Estimated by a model fitted to DFT

tetragonal TiGa3(001) on cubic BeSe(100) by ML-predicted r²SCAN+rVV10 (remark: this method failed a lab check: work of separation) => interfacial work of separation 1.89 J m-2